A fitted model's guesses (not calculations).

Y3BiO7 (P-1), Bi/Y site exchange, charge: 0 by ML-r2SCAN → site-exchange energy for two neighboring atoms 0.9 eV
Ca8HfTi7O24 (I4mm), Hf/Ti site exchange, charge: 0 by ML-r2SCAN → site-exchange energy for two neighboring atoms -0.2 eV
Y3Mg2Pd7 (R-3m), Mg/Pd site exchange, charge: 0 by ML-r2SCAN → site-exchange energy for two neighboring atoms 0.7 eV
Ta2Si (I4/mcm), Si and Ta on each other's sites, charge: 0 by ML-r2SCAN → site-exchange energy for two neighboring atoms 4.9 eV
Th2Se5 (Pbcn), Th/Se site exchange, charge: 0 by ML-r²SCAN+rVV10 → site-exchange energy for two neighboring atoms 6.3 eV
Pt2VSn (I4/mmm), Sn/V site exchange, charge: 0 by ML-r2SCAN → site-exchange energy for two neighboring atoms 1.1 eV
In2SiS3 (Cc), In and Si on each other's sites, charge: 0 by ML-r2SCAN → site-exchange energy for two neighboring atoms 1.4 eV
PrAuZn (Pnma), Au and Zn on each other's sites, charge: 0 by ML-r2SCAN → site-exchange energy for two neighboring atoms 0.3 eV
V6GeSb (Pm-3), V/Ge site exchange, charge: 0 by ML-r2SCAN → site-exchange energy for two neighboring atoms 1.1 eV
Fe2Hf3 (Pnma), Hf and Fe on each other's sites, charge: 0 by ML-r2SCAN → site-exchange energy for two neighboring atoms 1.8 eV
BaNiGe2 (Cmcm), Ge/Ni site exchange, charge: 0 by ML-r2SCAN → site-exchange energy for two neighboring atoms 0.9 eV
TiRe2Al (Fm-3m), Ti/Re site exchange, charge: 0 by ML-r2SCAN → site-exchange energy for two neighboring atoms -0.2 eV